| Compound | Symmetry | System | Theory | Remark | Result |
|---|---|---|---|---|---|
| Ge<sub>3</sub>Ir<sub>2</sub>S<sub>3</sub> | R-3 | F<sub>S</sub> center, growth conditions giving the lowest defect formation energy | ML-r2SCAN with HSE06 band edges | further charges may be stable | formation energy with Fermi level in mid gap 1.91 eV |
| GaNbO4 | C2221 | - | ML-r2SCAN meta-GGA | - | shear modulus 15.8 GPa |
| Cs<sub>4</sub>CePtSnP<sub>3</sub> | R3 | - | ML-r2SCAN meta-GGA | - | shear modulus 8.0 GPa |
| Mg<sub>2</sub>HfSn<sub>2</sub>Se<sub>8</sub> | I4cm | temperature: 300 | ML-r2SCAN+rVV10 | - | mean lattice thermal conductivity with one isotope of each element at 300 K by the Boltzmann equation in r2SCAN 1.39 W/(m K) |
| Dy<sub>2</sub>MnTcO<sub>6</sub> | P2<sub>1</sub>/c | - | ML-r2SCAN+U and HSE06 | - | electronic permittivity 5.10 |
| LiSnGe | P6<sub>3</sub>/mmc | - | ML-DFT (PBEsol) | - | bulk modulus 42.5 GPa |
| melt-quenched amorphous lanthanum hafnium zirconium oxide (La<sub>0.49</sub>Hf<sub>0.4</sub>Zr<sub>0.11</sub>O<sub>1.755</sub>) | - | - | ML-r2SCAN+rVV10 | a learned potential made the glass | Young's modulus 105 GPa |
| Ir alloyed with Mn (T = 500 K) | - | - | ML-r2SCAN meta-GGA | - | free energy of segregation to grain boundaries -0.17 eV |
| AgAlO2 | Pna21 | neutral Ag vacancy, Ag-rich | ML-r2SCAN meta-GGA | - | formation energy 1.27 eV |
| trigonal HfTe<sub>2</sub>(0001)/orthorhombic ThSe<sub>2</sub>(101) contact | - | - | ML-r2SCAN+rVV10 with HSE06 band edges | this method failed a lab check | electron barrier 0.32 eV |
| CsAl<sub>4</sub>Si<sub>2</sub>Ge<sub>2</sub> | R3 | - | ML-r2SCAN+rVV10 | - | formation energy -0.04 eV/atom |
| AlHf4C5 | R-3m | - | ML-r2SCAN meta-GGA | - | shear modulus 163 GPa |
| melt-quenched amorphous S-Te-Sn (12 at.% Te and 9 at.% Sn, balance S) | - | - | ML-r2SCAN+rVV10 | a learned potential made the glass | formation energy 0.00 eV/atom |
| Pd<sub>6</sub>AlSe<sub>2</sub> | I-4m2 | - | ML-r2SCAN+rVV10 | - | formation energy -0.41 eV/atom |
| orthorhombic BaTiO<sub>3</sub>(100) with a rhombohedral LaAlO<sub>3</sub>(01-12) overlayer, coincidence cell 2 | - | - | ML-r2SCAN+rVV10 | this method failed a lab check | work of separation 2.12 J/m² |
| Cu2ZrSe3 | C2/m | Sb on Zr's site, in the growth that favours it most | ML-r2SCAN with HSE06 band edges | further charges may be stable | formation energy with Fermi level in mid gap 0.72 eV |